Throughout this document, values are a machine-learned model's estimates of what the named functional would produce, not calculations or measurements. Some random noise has been added.

Applied to an iron–chlorine defect pair (Fe_i–Cl_i) in bromellite (beryllium oxide), ML-estimated hybrid DFT (HSE06) gives the complex binding energy (neutral pair from neutral constituents, energy cost of separating the pair) as about 4.45 eV.
The value we adopt for the ML-estimated DFT (r2SCAN) interfacial work of separation (both surfaces relaxed, impurity retained by the one that binds it more strongly) of the Sn(100)/ZnO(10-10) junction incorporating 2.6 Cr atoms per square nanometre (remark: not checked against measurements) is 0.9 J/m^2.
Result for a layer of Sb(0001) on a substrate of C54-structured TiSi2(111) with a sheet density of 8.9e14 Cr atoms per cm² sandwiched between them (remark: this method has passed no lab check, and failed one on pairs that react), ML-estimated r2SCAN+rVV10 level, relaxed work of separation (impurity left on the energetically preferred surface): 1.9 J/m^2.
Q: What is the ML-estimated hybrid DFT (HSE06) interstitial trapping energy for a monovacancy with four Se substituted in its first shell in Ge (germanium) after capturing a single Ni interstitial (remark: all defects neutral)? A: 1.4 eV.
Within ML-estimated DFT (r2SCAN), the impurity-modified work of separation for Sn(100) in contact with RuB2(210) across an interface containing H at 0.25 monolayer coverage (remark: not checked against measurements) comes to about 1.3 J/m^2.
We consider the CuZn(110)/Ni2Si(210) interface with B at 0.45 monolayer coverage (remark: this method has passed no lab check, and failed one on pairs that react), for which the ML-estimated r2SCAN+rVV10 relaxed work of separation (cost per unit area of detaching the film, with the impurity on the more favourable face) is about 2.42 J/m^2.
Q: What is the ML-estimated hybrid DFT (HSE06) binding energy Eb for neutral pair from neutral constituents (> 0 is attractive) for the Na_{Ge}–Ru_{i} pair in zinc blende Si0.5Ge0.5 (alloy with ordered site occupancy)? A: 3.0 eV.
The ML-estimated DFT (r2SCAN) interface segregation energy (referenced to the dopant inside the semiconductor, negative if the best interface site attracts it) for Mg substituting for Si at the SiGe(001) face beneath a layer of Ni3Si (Cu3Au type) (remark: an idealized interface) is about -2.2 eV.
Q: What is the ML-estimated hybrid DFT (HSE06) association energy (positive means attraction) for neutral defects for Wᵢ–Tiᵢ in Ge? A: 1.06 eV.
With exchange and correlation described by ML-estimated r2SCAN+rVV10, the relaxed separation work for Os(0001) bonded to RuSi(110) with B at 6.0 atoms per nm² in between (remark: this method has passed no lab check, and failed one on pairs that react) is 4.4 J/m^2.
This section concerns a single vanadium interstitial at the plane of contact between amorphous AlO1.29N0.14 and Si(001) (remark: an idealized interface; a learned potential made the glass), whose segregation energy (dopant energy at the best interface site minus that inside the semiconductor) in ML-estimated DFT (r2SCAN) is -0.10 eV.
For the Cu(001)-on-ZrO2-ended BaZrO3(001) interface carrying C at a dose of 5.7e14 cm^-2 (remark: not checked against measurements), the work of adhesion (energy per area to part the interface into relaxed surfaces, leaving the impurity where the energy is lower) at the ML-estimated DFT (r2SCAN) level of theory is 0.6 J/m^2.
Within ML-estimated hybrid DFT (HSE06), the E_bind for neutral pair from neutral constituents (positive means attraction) for Hf at an interstitial site neighboring a substitutional F impurity at the Si site in zinc-blende SiGe (ordered arrangement of the alloy atoms) comes to about 2.9 eV.
If you need the film-substrate work of separation (including relaxation, with the impurity remaining on the surface where it is more stable) for the Rh(111)/baddeleyite-structured ZrO2(-111) interface after the addition of N at 12.0 atoms per nm² (remark: this method failed a lab check: a work of adhesion's change between two substrates), ML-estimated r2SCAN+rVV10 gives 0.5 J/m^2.
With the ML-estimated DFT (r2SCAN) functional, the work of adhesion (energy per area to part the interface into relaxed surfaces, leaving the impurity where the energy is lower) for the Na(110)/BaO(001) interface with H at 0.80 monolayer coverage (remark: not checked against measurements) works out to 0.7 J/m^2.
Using ML-estimated hybrid DFT (HSE06), we find that the binding energy Eb (neutral pair from neutral constituents, energy released on pairing) for the boron-chlorine pair (B_Si–Cl_C) in 4H-SiC is about 5.1 eV.
In the ML-estimated DFT (r2SCAN) description of B on the Si sublattice where GdSi meets Si(110) (remark: an idealized interface), the interface segregation energy (lowest-energy interface site minus semiconductor bulk site) is about -1.4 eV.
